Estimates, from a fitted model

ML-estimated band gap [eV]:
RbAs5Se8 1.6
Na₀.₄₉Li₀.₅₁AsSe₂ 1.5
K1.99Li0.01TiTl2O4 (P42/mcm) 3.0
Hf0.97Mn0.03S2 2.0
Ga₁.₉₅Al₀.₀₅S₃ 3.1
Gd₂Mo₃Se₁₂ 1.1
AlO₇SbSm₂ 5.0
Bi₄NaO₁₂Ta₃ 3.4